formula	space group	system	functional	remark	result
monolayer MoSe2 in contact with Ag(110)	-	-	ML-r²SCAN+rVV10 with HSE06 band edges	this method failed a lab check	φ_Bn 0.44 eV
NaSbBr4	C2/c	-	ML-r²SCAN+rVV10	-	effective mass of holes 1.98 m₀
Mo3Pd4Pt2Rh18	P-1	-	ML-HSE06	-	predicted band gap 0.00 eV
amorphous SnO2-Ga2O3-Al2O3-In2O3 (molar ratio 66.7:22:6:5.3)	-	-	ML-r2SCAN	a learned potential made the glass	total dielectric constant (electronic + ionic) 13.4
AuSr8N2	C2/m	neutral vacancy on the N sublattice (VN), nitrogen-rich environment	ML-r²SCANh	-	formation energy 2.02 eV
PtBa6N13	R3	-	ML-r2SCAN	-	formation energy -0.55 eV per atom
AlMn2TiC2	P6_3/mmc	-	ML-r2SCAN	-	formation energy -0.43 eV per atom
PtMg2Lu	Cmcm	(001) surface	ML-r2SCAN	-	work function φ 3.35 eV